| Crystal | Space group | Functional | Remark | Result |
|---|---|---|---|---|
| tetragonal Y₃CuNi₁₂ | No. 123 | ML-DFT (r2SCAN) | - | predicted band gap 0.00 eV |
| barium dititanate (101̄) with a magnesium tungstate (110) overlayer | - | ML-r2SCAN+rVV10 | this method failed a lab check | work of separation 1.28 J/m² |